# ML estimates for possibly hypothetical materials

[ML-r2SCAN shifted to the HSE06 gap] SrZn2AsP (I4mm, tetragonal): theoretical maximum power conversion efficiency of a 0.5 μm thick solar cell from direct absorption = 15.4 %
[ML-DFT (r2SCAN)] Ca3Rh2Cu (P4/mmm, tetragonal): smallest principal Drude plasma energy ħω_p = 4.29 eV
[ML-DFT (r2SCAN)] WMg14Ni (I213): localized surface plasmon resonance quality factor −ε_1/ε_2 at 633 nm = 0.75
[ML-r2SCAN+U] CoNi2SiO4 (Cm, monoclinic): universal anisotropy factor A_U = 1.49
[ML-r2SCAN shifted to the HSE06 gap] Cu2GeO4 (I-42d, tetragonal): refractive index at 589 nm (E ⊥ c) = 2.09
[ML-DFT-PBEsol] Ti3Ta3Au4 (P4/mmm, tetragonal): Young's modulus = 156 GPa
[ML-DFT (r2SCAN)] TiTcMo3O9 (P-1, triclinic): energy span of the magnon dispersion = 203 meV
[ML-r2SCAN shifted to the HSE06 gap] Ti4Cd7HgGe4O24 (Pc): Abbe value = 24.2
[ML-DFT (r2SCAN)] GdTi12Si9SnPt4 (I4/mcm, tetragonal): bulk modulus −V(∂P/∂V) = 152 GPa
[ML-r2SCAN+rVV10 and r2SCAN] CsBeSb (I4/mmm, tetragonal): polaron mass for holes = 0.80 m0
[ML-DFT (r2SCAN)] Cs14CdP7Au7O29 (Cc, monoclinic): T_Debye = 169 K
[ML-r2SCAN shifted to the HSE06 gap + spin-orbit coupling] AcCuSi2O8 (P1, triclinic): refractive index n (λ → ∞) = 2.00